1. BaO-terminated barium zirconate (001)–Pt₃Sn(111) interface: ML-r2SCAN+rVV10 with HSE06 band edges Ec − EF at the interface 2.2 eV
2. a-Bi₆₅Ge₂₀Si₁₅: ML-r²SCAN (remark: a learned potential made the glass) zero-frequency dielectric constant 29
3. Re(0001) on TiSi2(010) (C49 structure): ML-r2SCAN+rVV10 (remark: this method failed a lab check) work of separation (WoS) 4.3 J m⁻²
4. silver niobate/K₀.₅Ag₀.₅TaO₃ heterojunction, pseudomorphic on SrTiO₃(001): an ML model of a dielectric-dependent hybrid + spin-orbit coupling (remark: this method failed a lab check) valence-band offset (AgNbO₃ minus K₀.₅Ag₀.₅TaO₃) 0.6 eV